Estimates for ideal, clean interfaces

Within ML-predicted r²SCAN+rVV10, Im-3m Ta(100) on R-3m BaGeF6(11-20) (remark: this method failed a lab check: work of separation) is found to have an ideal work of separation of 1.04 J/m².
Pd2Ge(10-10)/TiRe(100) was studied in ML-predicted r²SCAN+rVV10, where its ideal work of separation equals 4.29 J/m².